Hf3AsP2 [P63/mmc]; ML-r²SCAN; reflectance at 650 nm: 62 %
Ti4Ag [I4/m]; ML-r²SCAN; reflectance at 650 nm: 59 %